Rough figures, taken from calculations and perturbed at random

Task: estimate the approximate HSE06 result for a Sc_Al substitution next to a N_i interstitial in w-AlN.
Answer: binding energy (positive if they attract) (Sc_Al(0) + N_i(0) → Sc_Al–N_i(0)) 0.66 eV

Task: estimate the approximate HSE06 result for a Sr_Hf substitution beside a Ga atom occupying a Hf site in HfZrO4 (Pc) (an ordered alloy) (remark: the host may rearrange around Ga_Hf–Sr_Hf(0)).
Answer: binding energy with pair and constituents neutral 2 eV

Q: What does approximate HSE06 give for the 1NN complex of a single Cu interstitial with the Zn-on-Si substitution in diamond cubic Si (Fd-3m)?
A: The binding energy of the complex formed via Zn_Si(0) + Cu_i(+1) → Zn_Si–Cu_i(+1) is 0.32 eV.

Q: What does approximate HSE06 give for S occupying one O site paired with Sr at a site normally held by Hf at nearest-neighbour distance in monoclinic HfO2 (P21/c) (remark: the host may rearrange around Sr_Hf(0))?
A: The binding energy (positive if they attract) (between neutral defects) is 3.21 eV.

Q: What does approximate HSE06 give for substitutional magnesium on the gallium sublattice paired with a manganese atom occupying a gallium site in wurtzite GaN?
A: The binding energy of the neutral pair is 1.5 eV.

Task: estimate the approximate HSE06 result for a complex of an Al_Si substitution and Ga replacing a Si atom in α-quartz SiO2 (remark: the host may rearrange around Al_Si–Ga_Si(+1)).
Answer: binding energy (positive if they attract) (Al_Si(+1) + Ga_Si(0) → Al_Si–Ga_Si(+1)) 0.51 eV

Task: estimate the approximate HSE06 result for a complex of substitutional Zr on the Ga site and a vacancy on the Ga sublattice at nearest-neighbour separation in β-Ga2O3 (remark: Zr_Ga–v_Ga can rearrange into a lower defect; v_Ga can rearrange into a lower defect).
Answer: binding energy of the pair in charge state 0 0.11 eV

Q: What does approximate HSE06 give for a complex of Sn in place of one Ga atom and a V_In vacancy in crystalline InGaZnO4, with Ga and Zn ordered in rows (remark: Sn_Ga–v_In(0) can rearrange into a lower defect; Sn_Ga–v_In can rearrange into a lower defect; the host may rearrange around v_In(0))?
A: The binding energy with pair and constituents neutral is 1.99 eV.

Task: estimate the approximate HSE06 result for substitutional Y on the Al sublattice next to Zr replacing an Al atom in alpha-Al2O3 (remark: some electrons of Y_Al–Zr_Al(-3) may be the host's own).
Answer: association energy for Y_Al(0) + Zr_Al(-1) + 2 e⁻ → Y_Al–Zr_Al(-3) 0.99 eV

Q: What does approximate HSE06 give for a complex of N replacing an O atom and a vacancy on the O site in bixbyite Y2O3?
A: The binding energy (positive if they attract) (N_O(0) + v_O(+2) → N_O–v_O(+2)) is 0 eV.

Q: What does approximate HSE06 give for substitutional Mg on the Ti site as a nearest neighbour of Nb on the Ti sublattice in tetragonal SrTiO3 (remark: sensitive to the host's soft mode; the perfect host can distort, which the reference lacks; the host may rearrange around Mg_Ti(0))?
A: The charge-neutral pair binding energy is 1.97 eV.

Q: What does approximate HSE06 give for Al on B's site next to B on N's site in bulk hexagonal BN (remark: B_N(+1) may not be converged)?
A: The energy released by the reaction Al_B(0) + B_N(+1) → Al_B–B_N(+1) is 1.18 eV.